* Ge29Si28Te43 glass: ML-r2SCAN+rVV10 (remark: a learned potential made the glass) density 4.69 g/cm³
* Si0.53Sc0.47OxNy glass (N/(N+O) = 0.39): ML-r2SCAN+rVV10 (remark: a learned potential made the glass) density 3.23 g/cm³
* Sn0.64In0.25Hf0.11O1.875 glass: ML-r2SCAN+rVV10 (remark: a learned potential made the glass) density 6.98 g/cm³
* Te0.66Ge0.23Al0.11O1.945 glass: ML-r2SCAN+rVV10 (remark: a learned potential made the glass) density 5.07 g/cm³
* Ge54Si23Te23 glass: ML-r2SCAN+rVV10 (remark: a learned potential made the glass) density 4.84 g/cm³
* amorphous Si39Al36Ta15La10 oxide: ML-r2SCAN+rVV10 (remark: a learned potential made the glass) density 3.94 g/cm³
* In0.63Sn0.26Sc0.11O1.63 glass: ML-r2SCAN+rVV10 (remark: a learned potential made the glass) density 6.52 g/cm³
* amorphous Ga30As24Se46: ML-r2SCAN+rVV10 (remark: a learned potential made the glass) density 4.75 g/cm³